Calculated results with some random noise added

We ran approximate HSE06 on the F_O-F_O pair in α-Al2O3 and found that its association energy for F_O(+1) + F_O(+1) → F_O–F_O(+2) is -0.25 eV.
When the nearest-neighbour configuration of La occupying one Zr site and substitutional Sr on the Zr site in monoclinic ZrO2 in P21/c is calculated with approximate HSE06 (remark: the host may rearrange around La_Zr–Sr_Zr(0); the host may rearrange around Sr_Zr(0)), the binding energy of the pair in charge state 0 is 0.75 eV.
When a Li atom occupying a Ga site beside a B atom occupying a Ga site in hexagonal GaN is calculated with approximate HSE06, the ε(-1/-2) referenced to the valence band edge is 1.29 eV.
We ran approximate r2SCAN on interstitial N diffusion in Cu in Fm-3m (fcc) and found that its migration barrier (in all three dimensions) is 0.79 eV.
We ran approximate HSE06 on a Be_Ga substitution paired with N substituting for O in β-Ga2O3 (remark: Be_Ga–N_O(+2) has rearranged away from the named sites; the host may rearrange around Be_Ga–N_O(+2)) and found that its binding energy for Be_Ga(0) + N_O(+2) → Be_Ga–N_O(+2) is 1.49 eV.
When a vacancy left by a missing O atom paired with the Nb-on-Hf substitution at nearest-neighbour distance in monoclinic HfO2 in P21/c is calculated with approximate HSE06, the binding energy (positive if they attract) (Fermi level at the conduction band's bottom) is 0.65 eV.
When substitutional Ge on the Si sublattice paired with Sn substituting for Si in silicon is calculated with approximate HSE06, the binding energy of the pair in charge state 0 is 0.02 eV.
We ran approximate HSE06 on migration of interstitial Fe in SiO2 in P3221 (α-quartz, charge +2, unpaired electrons: 4) and found that its kinetic barrier to long-range diffusion (along [0 0 1]) is 0.19 eV.